Output of a DFT surrogate for known or invented materials (not calculations)

Formula & Space group & Theory & Result \\
\hline
GaZn$_2$P$_3$O$_8$ & P2$_1$ & ML-r2SCAN+U & F$_{vib}$ including zero-point energy at 50 K 79 meV/atom \\
P$_2$W$_2$O$_{11}$ & P$\bar{1}$ & ML-r2SCAN, of the electrons alone, at long wavelengths & optical birefringence 0.17 \\